Values estimated by a neural network for possibly hypothetical materials.

We ran ML-r²SCAN+rVV10 on triclinic C₁₀H₁₀Br₆CuN₂ (P-1) and found that its estimated bandgap volume deformation potential αV is 0.32 eV.